ML-DFT (r2SCAN) predicts that YCu2AgP2 (P-3m1) has a mean atomic volume of 16.4 Å³/atom.
ML-DFT (r2SCAN) gives Sc2Pd21P6 (Fm-3m) a mean atomic volume of 14.9 Å³/atom.
ML-DFT (r2SCAN) gives Th4RuGe8 (Pmm2) a mean atomic volume of 22.4 Å³/atom.
ML-DFT (r2SCAN) predicts that GaSb12Ir2Au3 (P3m1) has a mean atomic volume of 25.3 Å³/atom.